Machine-learning estimates, not calculations

CoGa3(111) on a V2AlC(0001) substrate by surrogate r2SCAN+rVV10 => work of separation 4.15 J m⁻²
P63/mmc Zr(10-10) on Pm-3m TbHg(110) by surrogate r2SCAN+rVV10 => work of separation 2.81 J m⁻²
Cu(111) on top of SrO(110) by surrogate r2SCAN+rVV10 (remark: this method failed a lab check: a work of adhesion's change between two substrates) => work of separation 1.26 J m⁻²
Ge3N4(10-10) on a LaRhO3(001) substrate by surrogate r2SCAN+rVV10 => work of separation 2.22 J m⁻²